Surrogate-model predictions:

an ML model of a dielectric-dependent hybrid + spin-orbit coupling predicts that the interface of β-Al0.5In0.5GaO3 with β-Al0.25Ga1.75O3 grown on β-Al0.25Ga1.75O3(−201) (remark: this method failed a lab check) has a valence band offset ΔEv (positive if lower in β-Al0.25Ga1.75O3) of 0.44 eV.
an ML model of a dielectric-dependent hybrid + spin-orbit coupling predicts that the interface of BiAl0.75Lu0.25O3 with Sr0.5Pb0.5SnO3 grown on KNbO3(001) (remark: this method failed a lab check) has a valence band offset ΔEv (positive if lower in Sr0.5Pb0.5SnO3) of 0.02 eV.
an ML model of a dielectric-dependent hybrid + spin-orbit coupling gives the interface of K0.5Na0.5NbO3 with YScO3 grown on LaAl0.5Y0.5O3(001) (remark: this method failed a lab check) a valence band offset ΔEv (positive if lower in YScO3) of 0.21 eV.
an ML model of a dielectric-dependent hybrid + spin-orbit coupling predicts that the interface of KTaO3 with Ba0.5Sr0.5GeO3 grown on LaAlO3(001) (remark: this method failed a lab check) has a valence band offset ΔEv (positive if lower in Ba0.5Sr0.5GeO3) of -0.60 eV.
an ML model of a dielectric-dependent hybrid + spin-orbit coupling gives the interface of Sr0.5Ca0.5Hf0.25Sn0.75O3 with BiScO3 grown on AgNbO3(001) (remark: this method failed a lab check) a valence band offset ΔEv (positive if lower in BiScO3) of -1.67 eV.
an ML model of a dielectric-dependent hybrid + spin-orbit coupling predicts that the interface of β-Al0.75In0.5Ga0.75O3 with β-Al0.25In0.25Ga1.5O3 grown on β-Al0.5Ga1.5O3(001) (remark: this method failed a lab check) has a valence band offset ΔEv (positive if lower in β-Al0.25In0.25Ga1.5O3) of 0.11 eV.
an ML model of a dielectric-dependent hybrid + spin-orbit coupling gives the interface of LaYO3 with PbSnO3 grown on PrScO3(001) (remark: this method failed a lab check) a valence band offset ΔEv (positive if lower in PbSnO3) of -0.55 eV.
an ML model of a dielectric-dependent hybrid + spin-orbit coupling predicts that the interface of PbTiO3 with La0.5Y0.5Al0.25Sc0.75O3 grown on BaSnO3(001) (remark: this method failed a lab check) has a valence band offset ΔEv (positive if lower in La0.5Y0.5Al0.25Sc0.75O3) of 1.01 eV.
an ML model of a dielectric-dependent hybrid + spin-orbit coupling predicts that the interface of NaTaO3 with CaTiO3 grown on BiInO3(001) (remark: this method failed a lab check) has a valence band offset ΔEv (positive if lower in CaTiO3) of -0.12 eV.
an ML model of a dielectric-dependent hybrid + spin-orbit coupling gives the interface of NaSbO3 with CaZr0.75Ti0.25O3 grown on SrTiO3(001) (remark: this method failed a lab check) a valence band offset ΔEv (positive if lower in CaZr0.75Ti0.25O3) of -0.61 eV.
an ML model of a dielectric-dependent hybrid + spin-orbit coupling predicts that the interface of PbZr0.75Ge0.25O3 with PbZrO3 grown on Y0.5Bi0.5LuO3(001) (remark: this method failed a lab check) has a valence band offset ΔEv (positive if lower in PbZrO3) of -0.08 eV.
an ML model of a dielectric-dependent hybrid + spin-orbit coupling predicts that the interface of Ba0.5Pb0.5SnO3 with Sr0.5Pb0.5TiO3 grown on SrZr0.5Hf0.5O3(001) (remark: this method failed a lab check) has a valence band offset ΔEv (positive if lower in Sr0.5Pb0.5TiO3) of -0.84 eV.
an ML model of a dielectric-dependent hybrid + spin-orbit coupling gives the interface of β-Al1.25Ga0.75O3 with β-Al0.5In0.5GaO3 grown on β-Ga2O3(010) (remark: this method failed a lab check) a valence band offset ΔEv (positive if lower in β-Al0.5In0.5GaO3) of -0.27 eV.
an ML model of a dielectric-dependent hybrid + spin-orbit coupling gives the interface of SrZr0.5Ti0.5O3 with SrZr0.5Hf0.5O3 grown on SrZrO3(001) (remark: this method failed a lab check) a valence band offset ΔEv (positive if lower in SrZr0.5Hf0.5O3) of 0.42 eV.
an ML model of a dielectric-dependent hybrid + spin-orbit coupling gives Sr0.5Pb0.5Ti0.75Ge0.25O3/LaGa0.5Sc0.5O3 on NdScO3(001) (remark: this method failed a lab check) a valence band offset ΔEv (positive if lower in LaGa0.5Sc0.5O3) of 0.92 eV.
an ML model of a dielectric-dependent hybrid + spin-orbit coupling predicts that PbTiO3/Ba0.5Ca0.5ZrO3 on BiGa0.75In0.25O3(001) (remark: this method failed a lab check) has a valence band offset ΔEv (positive if lower in Ba0.5Ca0.5ZrO3) of 1.52 eV.